InLa4N (space group Cmcm) was studied in ML-DFT (r2SCAN), where its formation enthalpy equals -0.8 eV atom⁻¹.

Ag(111) on NaCl(001) (rock salt structure) was studied in ML-r2SCAN+rVV10 with HSE06 band edges, where its Schottky barrier height for electrons equals 2.9 eV.

Within ML-DFT (r2SCAN), a dilute Si solute in Rh (space group Fm-3m) is found to have a solution enthalpy referenced to the pure solute element of -1.6 eV.

A (1-10)-oriented surface of GaAg2BO4 (space group P-1) was studied in ML-DFT (r2SCAN), where its surface energy per unit area equals 0.6 J m-2.

Within ML-DFT (r2SCAN), Ta4Mg9Sc11 (space group Cmmm) is found to have a formation enthalpy of 0.0 eV atom⁻¹.

an Y2In contact to AlSb (001) was studied in ML-r2SCAN with HSE06 band edges (remark: this method failed a lab check), where its Schottky barrier height for electrons equals 0.6 eV.

Within ML-r2SCAN with HSE06's shift, melt-quenched amorphous Si-Al-O-N (cation ratio Si:Al = 66:34, N/(N+O) = 0.25) (remark: a learned potential made the glass; this method failed a lab check) is found to have a predicted optical band gap Eg from the Tauc plot of 5.7 eV.

A (21-31)-oriented surface of MoCs2O4 (space group R-3) (from the bulk band edges) was studied in ML-hybrid DFT (HSE06), where its E_vac − E_VBM equals 6.9 eV.

Within ML-DFT (r2SCAN), the CoW/amorphous ZrO2 interface (remark: a learned potential made the glass) is found to have an ideal work of separation with unrelaxed surfaces of 2.9 J m-2.

In4MnGd (space group Pmma) was studied in ML-r2SCAN, from the Fermi surface, where its ⟨ħω_p⟩ equals 2.9 eV.

Within ML-RPBE, a (100)-oriented surface of PbTi2Sc (space group Cmmm) is found to have an E_ads(N) from RPBE of -3.0 eV.

A (211)-oriented surface of body-centered cubic Mg was studied in ML-DFT (r2SCAN), where its surface energy per unit area equals 0.7 J m-2.

A (103)-oriented surface of Zn3Sr2Sb2O2 (space group I4/mmm) was studied in ML-DFT (r2SCAN), where its surface energy per unit area equals 0.6 J m-2.

CdHgTe2 (space group R3m) was studied in ML-DFT (r2SCAN), where its average LTC at 300 K excluding isotope scattering, from r2SCAN Boltzmann transport calculations equals 1.3 W/(m K).

A (101)-oriented surface of Zr2AlSe2 (space group I4/mmm) was studied in ML-r2SCAN+rVV10, where its surface energy per unit area equals 1.1 J m-2.

Within ML-DFT (r2SCAN), RbMgPO4 (space group Pnma) is found to have a static εr of 6.4.

Within ML-DFT (r2SCAN), the (010) surface of W2TaSn (space group Cmcm) is found to have a WF of 4.5 eV.

BeBi2F6 (space group P2/c) was studied in ML-DFT (r2SCAN), where its modulus of rigidity equals 19 GPa.

Within ML-DFT (r2SCAN), a (100)-oriented surface of HFe3O5 (space group P2_1) is found to have an E_vac − E_VBM of 5.9 eV.

InLa2Hf6 (space group Immm) was studied in ML-DFT (r2SCAN), where its predicted band gap equals 0.0 eV.

Within ML-r2SCAN+rVV10 with HSE06 band edges, Cd(0001) on LiTaO3(11−20) (lithium niobate structure) is found to have a Schottky barrier height for electrons of 0.8 eV.

a NiSi2 contact to AlGaSb2 (110) was studied in ML-DFT (r2SCAN), where its interfacial energy σ equals 0.8 J m-2.

Within ML-hybrid DFT (HSE06), a Te vacancy in NbAu3Te4 (space group P-43m) (remark: further charges may be stable) is found to have an acceptor level (0/−) above Ev of 1.0 eV.

cubic HfRu (110) deposited on cubic RbCl (100) was studied in ML-r2SCAN+rVV10 (remark: this method failed a lab check), where its separation work equals 0.5 J m-2.

Within ML-r2SCAN+U, VCoSrF6 (space group P-31c) (temperature: 300 K) is found to have a κL (isotopically pure) of 2.8 W/(m K).

Within ML-r2SCAN+rVV10 with HSE06 band edges, WSSe monolayer (S side down) on a Ta (111) electrode (remark: this method failed a lab check) is found to have a Schottky barrier height for electrons of 0.7 eV.

C32H28Cl4CuN6O2 (space group P-1) was studied in ML-r2SCAN+rVV10, where its effective mass of holes equals 16 mₑ.

Within ML-DFT (r2SCAN), a (221)-oriented surface of VSc2Si2 (space group P4/mbm) is found to have a WF of 3.8 eV.

Within ML-DFT (r2SCAN), LiAlAg3BRh (space group Pmma) is found to have a formation enthalpy of -0.2 eV atom⁻¹.

Ho at the Ca position in Nb2Ca4O9 (space group P2_1/c) (at the chemical potential limit most favorable to the defect) was studied in ML-r2SCAN with HSE06 band edges (remark: further charges may be stable), where its formation energy with the Fermi level at midgap equals -1.6 eV.

melt-quenched amorphous boron titanium oxide (Ti/(B+Ti) = 0.08) was studied in ML-r2SCAN with HSE06's shift (remark: a learned potential made the glass; this method failed a lab check), where its predicted optical band gap Eg from the Tauc plot equals 5.3 eV.

Within ML-hybrid DFT (HSE06), a (011)-oriented surface of Ag3In8LiSb4S8 (space group P1) (from the bulk band edges) is found to have an E_vac − E_VBM of 5.5 eV.